Estimates, from a fitted model

Columns: ML-estimated average atomic volume [Å³ per atom]; ML-estimated formation enthalpy [eV/atom]; ML-estimated highest phonon frequency ω_max [cm⁻¹]; ML-estimated linear expansion coefficient [10⁻⁶/K]
Y3Si7: 18.1, -0.55, 406, 13.4
ZnP0.9I0.1H4NO4: 9.8, -1.4, 3373, 18.6
Cd2As2H10CCl2O11: 11.5, -1.2, 2910, 20.6
InK2LiP2: 25, -0.64, 379, 22.3
AuBr7Se: 33, -0.19, 265, 33.8
MgO3Sr: 12.2, -2.5, 739, 13.4
CsTaAs2O8: 17.0, -2.1, 1022, 11.2
O6PRb: 16.0, -1.3, 1238, 36.2
BiF10HLi2Si: 11.9, -2.8, 1123, 19.8
C7H2BrF4BO: 13.0, -0.78, 3190, 30.6
Cr4DyIn8Re2: 19.2, -0.06, 277, 12.6
C3F9LiO9P3Rb2: 14.4, -2.3, 1628, 28.6
FeH8C4Br2O2: 12.1, -0.40, 3223, 25.2
AlCaLiO3: 11.8, -3.1, 806, 11.2
Sr0.1Ca0.9GaSnH: 21, -0.41, 982, 17.3
B2K5O13V3: 15.1, -2.5, 1225, 26.9
Eu4Ge12H2O31: 12.4, -2.3, 1282, 5.8
TiO1.96S0.04: 10.9, -3.2, 822, 7.3
Cd2Cu2KO12V3 (space group C2/c, monoclinic): 13.1, -1.9, 924, 8.7
Na4K2CuSi2Se8 (space group P42/mnm): 26, -1.0, 466, 24.7
Li2Sb7H27N9 (space group P-1): 13.0, -0.12, 2702, 24.2
H15O14P2Y: 9.3, -1.6, 3359, 25.9
tungsten(III) iodide (WI3): 35, -0.21, 210, 22.6
europium hafnate (Eu2Hf2O7): 13.3, -3.7, 733, 7.1